Crystal	Space group	Method	Result
C4H8PtN2O6	#14	ML-r²SCAN+rVV10	shear modulus μ 8.9 GPa
Ag3 F14 Rb2 Tc1 Zr1	#69	ML-r²SCAN	estimated band-gap energy 0.22 eV